formula & space group & method & elastic tensor component C$_{44}$ [GPa] \\
\hline
Zr$_{2}$Co$_{3}$Ru & R3m & ML-r²SCAN & 52 \\
TaNiZn$_{11}$ & C2/m & ML-r²SCAN & 78 \\
TlYbBr$_{3}$ & Pnma & ML-r2SCAN+rVV10 & 10 \\
Sr$_{6}$Ca$_{3}$Hf$_{6}$Al$_{7}$ & R-3m & ML-r²SCAN & 23 \\
Am$_{2}$O$_{3}$ & Cmcm & ML-r2SCAN+rVV10 & 44 \\
Rh5InAl4 & P4/mmm & ML-r²SCAN & 110 \\
La2Pd2Sb & P4/mbm & ML-r²SCAN & 29 \\
TiVPt$_{14}$ & P4/mmm & ML-r²SCAN & 102 \\
Sn3O5Te & Pca21 & ML-r²SCAN & 34 \\
CoAg2 & Fm-3m & ML-r²SCAN & 45 \\
SrGa2Ni9Ge5 & P-3m1 & ML-r²SCAN & 39 \\
Pb$_{5}$Cr$_{3}$O$_{12}$I & P6$_{3}$/m & ML-r²SCAN & 25 \\
Ti$_{16}$Al$_{4}$BIr$_{2}$ & P3 & ML-r²SCAN & 52 \\
NbRh$_{6}$Al$_{5}$ & F-43m & ML-r²SCAN & 108 \\
YbPtAl & Pnma & ML-r²SCAN & 58 \\
BiCoNbO$_{6}$ & Cmm2 & ML-r2SCAN+U & 77 \\
La5Al4Zn & P31 & ML-r²SCAN & 32 \\
Pa$_{3}$Ti$_{6}$InCu$_{2}$Rh$_{4}$ & I-4m2 & ML-r²SCAN & 43 \\
Sr$_{2}$Ni$_{3}$PdSi$_{4}$ & P-4m2 & ML-r²SCAN & 73 \\
Sc2Pt3AgGa4 & P-4m2 & ML-r²SCAN & 37 \\
Ba5Sn2Te6Pd2S6 & P-1 & ML-r2SCAN+rVV10 & 19 \\
ordered AgGa$_{0.5}$Al$_{0.5}$ & C2/c & ML-r²SCAN & 41 \\
Y$_{3}$NbV$_{2}$O$_{12}$ & P-1 & ML-r²SCAN & 53 \\
ordered Se$_{6}$Cl$_{5}$BrO & P-1 & ML-r2SCAN+rVV10 & 6 \\